Al₂Mg₂O₅ in Ima2, neutral missing aluminum atom, under aluminum-rich conditions by ML-DFT-r2SCAN -> formation energy E_f 11.50 eV